Machine-learning estimates, not calculations

hexagonal NiSb(10-11) on orthorhombic PtGeSe(010); ML-estimated r²SCAN+rVV10 (remark: this method failed a lab check: work of separation); interface separation energy 1.45 J/m²
hexagonal LaCu2(10-10) on β-YSF(10-10); ML-estimated r²SCAN+rVV10 (remark: this method failed a lab check: work of separation); interface separation energy 0.9 J/m²
hexagonal PtSb(10-10) on tetragonal BiOI(001); ML-estimated r²SCAN+rVV10 (remark: this method failed a lab check: work of separation); interface separation energy 0.26 J/m²
I4/mcm TiSb2(101) on Pm-3m PrHg(111); ML-estimated r²SCAN+rVV10; interface separation energy 2.06 J/m²
Fe(110) on VSi2(0001) (C40 structure); ML-estimated r²SCAN+rVV10 (remark: this method has passed no lab check, and failed one on pairs that react); work of interfacial separation per unit area 4.75 J/m²
Fm-3m HoS(100) on Cmcm CrB(111); ML-estimated r²SCAN+rVV10; interface separation energy 2.03 J/m²
cubic LaS(100) on hcp Os(0001); ML-estimated r²SCAN+rVV10; interface separation energy 2.4 J/m²
P-3m1 CaMg2Sb2(0001) on Fm-3m ZrO2(111); ML-estimated r²SCAN+rVV10; interface separation energy 0.8 J/m²
tetragonal Hf2Si(101) on tetragonal LaCuOSe(101); ML-estimated r²SCAN+rVV10 (remark: this method failed a lab check: work of separation); interface separation energy 2.13 J/m²
cubic LaCd(110) on orthorhombic YGe(010); ML-estimated r²SCAN+rVV10; interface separation energy 1.83 J/m²
hexagonal NbN(10-10) on orthorhombic Al4CO4(010); ML-estimated r²SCAN+rVV10 (remark: this method failed a lab check: work of separation); interface separation energy 1.24 J/m²
cubic NbC(100) on A15 Cr3Si(100); ML-estimated r²SCAN+rVV10; interface separation energy 3.78 J/m²
Im-3m W(110) on R-3m Sr2NBr(10-14); ML-estimated r²SCAN+rVV10 (remark: this method failed a lab check: work of separation); interface separation energy 1.38 J/m²
orthorhombic CrSBr(001) on cubic AgBr(100); ML-estimated r²SCAN+rVV10; interface separation energy 0.25 J/m²
fcc Cu(110) on cubic ScAuSn(110); ML-estimated r²SCAN+rVV10 (remark: this method failed a lab check: work of separation); interface separation energy 2.8 J/m²
tetragonal MoSi2(110) on tetragonal PdHg(101); ML-estimated r²SCAN+rVV10; interface separation energy 2.41 J/m²